ML estimates for real and hypothetical materials

InNbO4 (C2/m), In migration by the vacancy mechanism, charge: 3, path: the easiest | ML-r2SCAN on a learned potential's paths | migration energy barrier: 1.62 eV
Si(100) covered by Ru$_{2}$B$_{3}$, with Sr segregation | ML-r2SCAN with HSE06 band edges (remark: this method failed a lab check) | φ$_{Bn}$: 0.32 eV
MgHf$_{2}$O$_{5}$ (Cmcm, #63), Nb$_{Hf}$ center | ML-DD-RSH-CAM (remark: further charges may be stable) | (+/0) level relative to the valence band maximum: 4.98 eV
Ba$_{0.5}$Pb$_{0.5}$SnO$_{3}$/BaSnO$_{3}$ interface on a (001) LaScO$_{3}$ substrate | an ML model of a dielectric-dependent hybrid + SOC (remark: this method failed a lab check) | ΔE$_{c}$ (BaSnO$_{3}$ relative to Ba$_{0.5}$Pb$_{0.5}$SnO$_{3}$): -0.24 eV
InAlN$_{2}$ (Pmc2$_{1}$, #26), Al and In on each other's sites, charge: 0 | ML-r²SCAN | close anti-site pair energy: 0.12 eV
InGaAs$_{2}$ (P$\bar{4}$m2, #115), As$_{Ga}$ center, in the growth environment that most promotes this defect | ML-r2SCAN+rVV10 with HSE06 band edges (remark: further charges may be stable) | defect formation enthalpy with the Fermi energy at midgap: 1.18 eV
SrDy3Ga3CoSe11 (P1) | ML-r²SCAN | formation energy per atom: -1.41 eV atom⁻¹
SiSn (Sn content 12.5%)/SiSn (Sn content 9.375%) interface on a (110) Si$_{0.21875}$Ge$_{0.78125}$ substrate | ML-HSE06 + SOC (remark: this method failed a lab check) | ΔE$_{c}$ (Si$_{0.90625}$Sn$_{0.09375}$ relative to Si$_{0.875}$Sn$_{0.125}$): -0.03 eV
In0.1875Al0.625Ga0.1875As/In0.125Ga0.875As0.5625P0.4375 on GaP(001) | ML-HSE06 + SOC (remark: this method failed a lab check) | ΔE$_{c}$ (In$_{0.125}$Ga$_{0.875}$As$_{0.5625}$P$_{0.4375}$ relative to In$_{0.1875}$Al$_{0.625}$Ga$_{0.1875}$As): 0.31 eV
Hf$_{2}$Pd$_{2}$AlSb (I$\bar{4}$2d, #122) | ML-HSE | estimated bandgap: 0.68 eV
ErMn$_{3}$N (P4mm, #99) | ML-r²SCAN | formation energy per atom: -0.64 eV atom⁻¹
carbon (C) (P6$_{3}$/mmc, #194), dilute Si solute | ML-r2SCAN+rVV10 | solution energy E$_{sol}$ (elemental solute reference): 4.62 eV